Estimates for ideal, clean interfaces

At the ML-r2SCAN+rVV10 level, a tetragonal AcOBr(001)/trigonal BeF₂(101̄1) stack shows a work of separation per unit area of 0.68 J/m².
At the ML-r2SCAN+rVV10 level, a cubic Ca(111)/trigonal La₂O₃(0001) stack (remark: this method failed a lab check: work of separation) shows a work of separation per unit area of 1.36 J/m².